Learned estimates of DFT results

ML-r2SCAN+rVV10 gives HgCuSe2 (#115) a bulk elastic modulus of 65 GPa.